Neural-network predictions for materials that may not exist (not first-principles results)

Task: estimate the ML-HSE06 + spin-orbit coupling result for Al0.125Ga0.875As/MgS0.5Se0.5 on GaAs(110) (remark: this method failed a lab check).
Answer: ΔE_c (MgS0.5Se0.5 relative to Al0.125Ga0.875As) 0.32 eV

Task: estimate the ML-HSE06 + spin-orbit coupling result for the indium arsenide/InAsP (18.75% P) heterojunction, coherently strained to (001)-oriented Hg0.1875Cd0.8125S (remark: this method failed a lab check).
Answer: ΔE_c (InAs0.8125P0.1875 relative to InAs) 0.09 eV

Task: estimate the ML-HSE06 + spin-orbit coupling result for the In0.5625Al0.25Ga0.1875As/HgZnSe (50% Hg) heterojunction, coherently strained to (110)-oriented InP (remark: this method failed a lab check).
Answer: ΔE_c (Hg0.5Zn0.5Se relative to In0.5625Al0.25Ga0.1875As) -0.54 eV

Q: What does ML-HSE06 + spin-orbit coupling give for InSb/In0.625Al0.375As on GaAs(001) (remark: this method failed a lab check)?
A: The ΔE_c (In0.625Al0.375As relative to InSb) is 0.31 eV.

Task: estimate the ML-HSE06 + spin-orbit coupling result for In0.1875Al0.8125As0.625Sb0.375/AlAs0.375Sb0.625 on AlSb(001) (remark: this method failed a lab check).
Answer: ΔE_c (AlAs0.375Sb0.625 relative to In0.1875Al0.8125As0.625Sb0.375) 0.07 eV

Q: What does ML-HSE06 + spin-orbit coupling give for the InGaP (31.25% In)/In0.1875Ga0.8125As0.4375P0.5625 heterojunction, coherently strained to (110)-oriented Ge (remark: this method failed a lab check)?
A: The ΔE_c (In0.1875Ga0.8125As0.4375P0.5625 relative to In0.3125Ga0.6875P) is -0.12 eV.

Task: estimate the ML-HSE06 + spin-orbit coupling result for In0.125Al0.375Ga0.5N/Mg0.1875Cd0.25Zn0.5625O on GaN(10−10) (remark: this method failed a lab check).
Answer: ΔE_c (Mg0.1875Cd0.25Zn0.5625O relative to In0.125Al0.375Ga0.5N) -0.68 eV

Q: What does ML-HSE06 + spin-orbit coupling give for the tin/AlGaAs (43.75% Al) heterojunction, coherently strained to (110)-oriented Ge (remark: this method failed a lab check)?
A: The ΔE_c (Al0.4375Ga0.5625As relative to Sn) is 0.52 eV.

Q: What does ML-HSE06 + spin-orbit coupling give for the Al0.8125Ga0.1875As0.125P0.875/AlGaP (50% Al) heterojunction, coherently strained to (001)-oriented GaP (remark: this method failed a lab check)?
A: The ΔE_c (Al0.5Ga0.5P relative to Al0.8125Ga0.1875As0.125P0.875) is 0.20 eV.

Task: estimate the ML-HSE06 + spin-orbit coupling result for the AlAsP (50% P)/HgMgS (12.5% Hg) heterojunction, coherently strained to (001)-oriented GaAs (remark: this method failed a lab check).
Answer: ΔE_c (Hg0.125Mg0.875S relative to AlAs0.5P0.5) -0.06 eV

Q: What does ML-HSE06 + spin-orbit coupling give for the Al0.375Ga0.625As0.625P0.375/In0.25Al0.0625Ga0.6875As heterojunction, coherently strained to (001)-oriented GaAs (remark: this method failed a lab check)?
A: The ΔE_c (In0.25Al0.0625Ga0.6875As relative to Al0.375Ga0.625As0.625P0.375) is -0.43 eV.

Q: What does ML-HSE06 + spin-orbit coupling give for the In0.3125Al0.6875As0.5Sb0.5/Al0.875Ga0.125As0.5625P0.4375 heterojunction, coherently strained to (110)-oriented InP (remark: this method failed a lab check)?
A: The ΔE_c (Al0.875Ga0.125As0.5625P0.4375 relative to In0.3125Al0.6875As0.5Sb0.5) is -0.32 eV.

Task: estimate the ML-HSE06 + spin-orbit coupling result for the silicon/SiGe (3.125% Ge) heterojunction, coherently strained to (110)-oriented Ge (remark: this method failed a lab check).
Answer: ΔE_c (Si0.96875Ge0.03125 relative to Si) 0.01 eV

Task: estimate the ML-HSE06 + spin-orbit coupling result for the Al0.5625Ga0.4375As0.8125P0.1875/Zn0.9375Mg0.0625S0.1875Se0.8125 heterojunction, coherently strained to (001)-oriented Si (remark: this method failed a lab check).
Answer: ΔE_c (Zn0.9375Mg0.0625S0.1875Se0.8125 relative to Al0.5625Ga0.4375As0.8125P0.1875) -0.07 eV

Q: What does ML-HSE06 + spin-orbit coupling give for the ZnCdSe (37.5% Zn)/In0.25Al0.75As0.625Sb0.375 heterojunction, coherently strained to (001)-oriented InP (remark: this method failed a lab check)?
A: The ΔE_c (In0.25Al0.75As0.625Sb0.375 relative to Zn0.375Cd0.625Se) is 0.93 eV.

Q: What does ML-HSE06 + spin-orbit coupling give for the Zn0.375Mg0.625S0.9375Te0.0625/Zn0.3125Mg0.6875S0.5Se0.5 heterojunction, coherently strained to (001)-oriented AlAs (remark: this method failed a lab check)?
A: The ΔE_c (Zn0.3125Mg0.6875S0.5Se0.5 relative to Zn0.375Mg0.625S0.9375Te0.0625) is -0.04 eV.

Task: estimate the ML-HSE06 + spin-orbit coupling result for the In0.75Ga0.25As0.875Sb0.125/gallium antimonide heterojunction, coherently strained to (001)-oriented InAs (remark: this method failed a lab check).
Answer: ΔE_c (GaSb relative to In0.75Ga0.25As0.875Sb0.125) 0.88 eV

Q: What does ML-HSE06 + spin-orbit coupling give for the AlAsP (56.25% P)/GaAsSb (56.25% Sb) heterojunction, coherently strained to (001)-oriented GaAs (remark: this method failed a lab check)?
A: The ΔE_c (GaAs0.4375Sb0.5625 relative to AlAs0.4375P0.5625) is 0.37 eV.

Task: estimate the ML-HSE06 + spin-orbit coupling result for AlSb/InP on GaSb(001) (remark: this method failed a lab check).
Answer: ΔE_c (InP relative to AlSb) -0.97 eV

Q: What does ML-HSE06 + spin-orbit coupling give for the InAlP (37.5% In)/CdSSe (50% Se) heterojunction, coherently strained to (001)-oriented GaAs (remark: this method failed a lab check)?
A: The ΔE_c (CdS0.5Se0.5 relative to In0.375Al0.625P) is -0.76 eV.

Q: What does ML-HSE06 + spin-orbit coupling give for the Al0.625Ga0.375P0.375Sb0.625/GaAsSb (18.75% Sb) heterojunction, coherently strained to (110)-oriented In0.5625Ga0.4375P (remark: this method failed a lab check)?
A: The ΔE_c (GaAs0.8125Sb0.1875 relative to Al0.625Ga0.375P0.375Sb0.625) is -0.01 eV.

Task: estimate the ML-HSE06 + spin-orbit coupling result for the GaAsP (43.75% P)/Al0.5Ga0.5As0.75Sb0.25 heterojunction, coherently strained to (110)-oriented InP (remark: this method failed a lab check).
Answer: ΔE_c (Al0.5Ga0.5As0.75Sb0.25 relative to GaAs0.5625P0.4375) 0.50 eV

Task: estimate the ML-HSE06 + spin-orbit coupling result for In0.0625Al0.5Ga0.4375As/In0.625Ga0.375As on GaAs(001) (remark: this method failed a lab check).
Answer: ΔE_c (In0.625Ga0.375As relative to In0.0625Al0.5Ga0.4375As) -0.84 eV

Q: What does ML-HSE06 + spin-orbit coupling give for the InGaAs (75% In)/InAsP (87.5% P) heterojunction, coherently strained to (001)-oriented GaAs (remark: this method failed a lab check)?
A: The ΔE_c (InAs0.125P0.875 relative to In0.75Ga0.25As) is 0.34 eV.

Q: What does ML-HSE06 + spin-orbit coupling give for the In0.3125Al0.6875As0.6875Sb0.3125/MgSeTe (18.75% Te) heterojunction, coherently strained to (001)-oriented In0.75Al0.25As (remark: this method failed a lab check)?
A: The ΔE_c (MgSe0.8125Te0.1875 relative to In0.3125Al0.6875As0.6875Sb0.3125) is 0.15 eV.

Task: estimate the ML-HSE06 + spin-orbit coupling result for the InGaSb (18.75% In)/InAlSb (6.25% In) heterojunction, coherently strained to (001)-oriented Al0.75Ga0.25Sb (remark: this method failed a lab check).
Answer: ΔE_c (In0.0625Al0.9375Sb relative to In0.1875Ga0.8125Sb) 0.64 eV

Q: What does ML-HSE06 + spin-orbit coupling give for the gallium arsenide/InAlSb (18.75% In) heterojunction, coherently strained to (001)-oriented InP (remark: this method failed a lab check)?
A: The ΔE_c (In0.1875Al0.8125Sb relative to GaAs) is 0.61 eV.

Q: What does ML-HSE06 + spin-orbit coupling give for the InAsP (56.25% P)/AlGaAs (37.5% Al) heterojunction, coherently strained to (001)-oriented GaAs (remark: this method failed a lab check)?
A: The ΔE_c (Al0.375Ga0.625As relative to InAs0.4375P0.5625) is 0.66 eV.

Task: estimate the ML-HSE06 + spin-orbit coupling result for Ge/In0.375Al0.625As0.9375P0.0625 on In0.25Ga0.75As(001) (remark: this method failed a lab check).
Answer: ΔE_c (In0.375Al0.625As0.9375P0.0625 relative to Ge) 0.42 eV

Q: What does ML-HSE06 + spin-orbit coupling give for the GaAsP (56.25% P)/InGaP (25% In) heterojunction, coherently strained to (001)-oriented AlAs0.8125P0.1875 (remark: this method failed a lab check)?
A: The ΔE_c (In0.25Ga0.75P relative to GaAs0.4375P0.5625) is -0.01 eV.

Task: estimate the ML-HSE06 + spin-orbit coupling result for CdSe0.0625Te0.9375/Hg0.4375Cd0.5625Te on CdTe(001) (remark: this method failed a lab check).
Answer: ΔE_c (Hg0.4375Cd0.5625Te relative to CdSe0.0625Te0.9375) -0.46 eV

Task: estimate the ML-HSE06 + spin-orbit coupling result for the In0.125Al0.1875Ga0.6875P/AlPSb (62.5% Sb) heterojunction, coherently strained to (001)-oriented GaAs (remark: this method failed a lab check).
Answer: ΔE_c (AlP0.375Sb0.625 relative to In0.125Al0.1875Ga0.6875P) -0.15 eV